Estimates, from a fitted model

For each compound: ML-estimated atomic volume [Å³/atom]; ML-estimated bulk modulus [GPa]; ML-estimated Debye temperature θ_D [K]; ML-estimated ΔH_f [eV per atom]; ML-estimated highest optical phonon frequency [meV]
Te3P2S3F12 = 19.0 13.1 180 -1.8 112
RbH2Cl3O9 = 14.6 15.4 230 -0.50 211
Mo3RbCsO10 = 17.3 30.0 230 -2.1 125
Sr4.6Tm0.4Ge3 = 32 38.6 230 -0.66 25.0
Im-3m Tc3As7 = 16.7 152 420 -0.29 40.1
Fe2KCl7 = 25 17.0 190 -1.3 46.9
C3H10SbI = 13.2 9.0 190 -0.11 394
SrBaAsF = 28 40.2 240 -2.4 28.6
Hg4Zn2Sr5 = 31 30.9 170 -0.44 16.7
PdAgBr3 = 26 23.9 130 -0.48 28.9
P6/mmm Nb2Gd = 22 95 210 -0.02 24.9
B2Bi6BrErO13 = 14.8 74 260 -1.9 138
PdGaGd = 19.8 93 220 -0.9 25.2
Al3BeKS6 = 22 30.9 330 -1.4 78.1
LaPH4C2O8 = 11.2 42.7 370 -1.9 340
CaFe8O13 = 10.4 194 590 -1.9 86.6
SnH7I3PO5F = 16.8 14.2 180 -1.1 369
Ca2Si3Pd = 21 70 380 -0.66 51.2
Rb2PtC4In4 = 24 53 210 0.16 142
CeB4Mo = 10.9 213 630 -0.64 107
Na2MnFeF7 = 13.1 55 370 -2.9 70.4
Ni2C = 9.2 218 450 0.07 91.7
In2Mn3Ge3O12 = 11.7 154 470 -2.0 98.5
AgMn3H12C2 = 8.9 34.6 370 -0.03 320